Machine-learning estimates, not calculations

compound	method	remark	result
P6_3/mmc strontium(10-11) on top of Cmcm titanium disilicide (001)	surrogate r²SCAN+rVV10	-	work of separation (WoS) 1.53 J m⁻²
P6_3/mmc lithium peroxide (10-12) on top of F-43m gallium nitride (110)	surrogate r²SCAN+rVV10	-	work of separation (WoS) 2.08 J m⁻²
Fm-3m gold(110) on top of Cmc2_1 tungsten diphosphide (010)	surrogate r²SCAN+rVV10	-	work of separation (WoS) 1.7 J m⁻²
Pm-3m ruthenium aluminide (110) on top of Pca2_1 PtGeSe(100)	surrogate r²SCAN+rVV10	this method failed a lab check: work of separation	work of separation (WoS) 2.43 J m⁻²
R-3 Ba2BiSbO6(01-12) on P63/mmc MgMoN2(10-12)	surrogate r²SCAN+rVV10	-	work of separation (WoS) 0.89 J m⁻²
P6_3/mmc hafnium(0001) on top of I4_1md niobium arsenide (001)	surrogate r²SCAN+rVV10	-	work of separation (WoS) 4.48 J m⁻²
Fm-3m cobalt(100) on top of F-43m indium antimonide (110)	surrogate r²SCAN+rVV10	this method failed a lab check: work of separation	work of separation (WoS) 2.14 J m⁻²
C2/m alumina(100) on top of I4/mcm silver tetrafluoroaurate (100)	surrogate r²SCAN+rVV10	-	work of separation (WoS) 0.57 J m⁻²
Pd-terminated PdCoO2(0001) (delafossite type) with a strontium(111) overlayer	surrogate r²SCAN+rVV10	this method has passed no lab check, and failed one on pairs that react	interfacial cleavage energy 2.93 J m⁻²
P-3m1 Ge2As2Te5(0001) on top of P-3m1 lanthanum oxysulfide (0001)	surrogate r²SCAN+rVV10	-	work of separation (WoS) 0.4 J m⁻²
Pnma gadolinium aluminate (001) on top of Fd-3m lutetium stannate (110)	surrogate r²SCAN+rVV10	-	work of separation (WoS) 1.43 J m⁻²
I41/amd Mo2N(001) on P4/mmm TaRu(110)	surrogate r²SCAN+rVV10	-	work of separation (WoS) 4.51 J m⁻²
Fm-3m aluminum(100) on top of Fm-3m lanthanum antimonide (100)	surrogate r²SCAN+rVV10	-	work of separation (WoS) 1.19 J m⁻²
Pm-3m TmMg(100) on I41/a SrZnF4(001)	surrogate r²SCAN+rVV10	this method failed a lab check: work of separation	work of separation (WoS) 2.53 J m⁻²
I-42m Cu2HgSiTe4(001) on top of P4/nmm tin monoxide (001)	surrogate r²SCAN+rVV10	-	work of separation (WoS) 0.41 J m⁻²
Fm-3m cobalt(110) on top of Cmcm CaAg(001)	surrogate r²SCAN+rVV10	-	work of separation (WoS) 2.33 J m⁻²
I4/mmm TiGa3(112) on top of Ia-3 indium oxide (100)	surrogate r²SCAN+rVV10	this method failed a lab check: work of separation	work of separation (WoS) 1.99 J m⁻²
P-3m1 Sb2Te(0001) on top of P6_3/mmc neodymium(0001)	surrogate r²SCAN+rVV10	-	work of separation (WoS) 1.72 J m⁻²
P4/mmm platinum manganese (110) on top of P4/mmm TiAlN2(110) [rock salt (100)]	surrogate r²SCAN+rVV10	-	work of separation (WoS) 2.04 J m⁻²
Pm-3m cesium chloride (110) on top of Fm-3m rubidium oxide (110)	surrogate r²SCAN+rVV10	-	work of separation (WoS) 0.39 J m⁻²
Im-3m tungsten(111) on top of Fm-3m potassium fluoride (100)	surrogate r²SCAN+rVV10	this method failed a lab check: work of separation	work of separation (WoS) 0.7 J m⁻²
Im-3m W(110) on P-3m1 La2O2S(01-11)	surrogate r²SCAN+rVV10	this method failed a lab check: work of separation	work of separation (WoS) 1.45 J m⁻²
Fm-3m hafnium nitride (100) on top of Fm-3m radium fluoride (111)	surrogate r²SCAN+rVV10	this method failed a lab check: work of separation	work of separation (WoS) 0.84 J m⁻²
Pm-3m PdCu3(111) on top of P6_3/mmc Al5C3N(0001)	surrogate r²SCAN+rVV10	this method failed a lab check: work of separation	work of separation (WoS) 1.76 J m⁻²
Fddd silver selenate (001) on top of P-3m1 magnesium bromide (0001)	surrogate r²SCAN+rVV10	-	work of separation (WoS) 0.25 J m⁻²
Pm-3m HfRu(110) on top of Pnma yttrium fluoride (010)	surrogate r²SCAN+rVV10	this method failed a lab check: work of separation	work of separation (WoS) 1.13 J m⁻²
P4_2/mnm magnesium fluoride (100) on top of P-4m2 CdZnTe2(100) [zincblende (110)]	surrogate r²SCAN+rVV10	-	work of separation (WoS) 0.23 J m⁻²
R-3m PdCoO2(0001) on top of Pnma lanthanum gallate (110)	surrogate r²SCAN+rVV10	this method failed a lab check: work of separation	work of separation (WoS) 1.92 J m⁻²
zirconia(110) (polar orthorhombic hafnia structure) with a rhenium(0001) overlayer	surrogate r²SCAN+rVV10	this method failed a lab check: a work of adhesion's change between two substrates	interfacial cleavage energy 1.89 J m⁻²
Pm-3m PrCd(100) on top of P6_3/mcm Zr5Al3C(10-10)	surrogate r²SCAN+rVV10	-	work of separation (WoS) 2.36 J m⁻²
Pnnm nickel diantimonide (101) on top of Cmcm barium zinc oxysulfide (110)	surrogate r²SCAN+rVV10	this method failed a lab check: work of separation	work of separation (WoS) 1.09 J m⁻²
Pnma nickel monosilicide (001) on top of R3m germanium telluride (11-20)	surrogate r²SCAN+rVV10	this method failed a lab check: work of separation	work of separation (WoS) 1.38 J m⁻²